These notes report only estimates from a machine-learned model of what the named methods would give, not calculations or measurements. Some random noise has been added.

If ML-estimated r2SCAN+rVV10 is used for a film of Al(001) on molybdenum disilicide-type MoSi2(001) with a sheet density of 6.5e14 B atoms per cm² at the interface (remark: this method has passed no lab check, and failed one on pairs that react), the resulting work of separation is about 2.69 J/m².
With ML-estimated r2SCAN, the work of separation after relaxation for Cd(0001) on Al-ended AlB2(0001) (aluminium diboride structure) with 5.5e14 B atoms per square centimetre between them (remark: not checked against measurements) is 0.3 J/m2.
System: Zn(0001) on SiO2(100) (rutile structure) with 9.0 B atoms per square nanometre where the two meet (remark: this method failed a lab check: a work of adhesion's change between two substrates); functional: ML-estimated r2SCAN+rVV10; work of separation: 0.3 J/m².
The ML-estimated r2SCAN prediction for the work of separation after relaxation of the Rh(111)/PtCoO2(01-12) (delafossite structure) junction incorporating 8.7 B atoms per square nanometre (remark: not checked against measurements) is 3.00 J/m2.
As for an interface holding 0.71 ML of Si between NiAl(110) and MgF2(110) (rutile structure) (remark: this method failed a lab check: a work of adhesion's change between two substrates), the work of separation with ML-estimated r2SCAN+rVV10 comes out at 0.5 J/m2.
Density functional theory with ML-estimated r2SCAN+rVV10 puts the impurity-modified work of separation for Re(0001) deposited over Al at a coverage of 1/2 ML on NbN(001) (rock salt structure) (remark: this method has passed no lab check, and failed one on pairs that react) at about 2.16 J/m².
System: Rh(001) on Ga2O3(100) (β-gallia structure) with 7.1 atoms of N per square nanometre between them (remark: not checked against measurements); functional: ML-estimated r2SCAN; relaxed work of separation: 0.3 J/m2.
ML-estimated r2SCAN puts the relaxed work of separation (impurity left on the energetically preferred surface) for a film of In(101) on sinoite-type Si2N2O(010) with 9.3 atoms of Zr per square nanometre at the interface (remark: not checked against measurements) at 2.46 J/m2.
Result for K(110) deposited over 2.8e14 O atoms per square centimetre on FeB-type TiSi(001) (remark: not checked against measurements), ML-estimated r2SCAN level, relaxed separation work: 1.1 J/m².
Here the impurity-modified work of separation for the Au(001)/bixbyite-type In2O3(110) interface with C at a dose of 6.9e14 cm^-2 (remark: not checked against measurements) is given by ML-estimated r2SCAN as about 0.7 J/m2.
For Ir(111) in contact with corundum-type In2O3(0001) across an interface containing an amount of Mn equivalent to 0.15 ML (remark: this method failed a lab check: a work of adhesion's change between two substrates), the ML-estimated r2SCAN+rVV10 work of separation (relaxed, with the impurity staying on whichever surface gives the lower energy) is about 2.6 J/m2.
The ML-estimated r2SCAN+rVV10 functional places the film-substrate work of separation (including relaxation, with the impurity remaining on the surface where it is more stable) for an interface holding Cl at a dose of 6.4e14 cm^-2 between Ca(001) and Hf-ended HfB2(0001) (aluminium diboride structure) (remark: this method has passed no lab check, and failed one on pairs that react) at 1.26 J/m2.
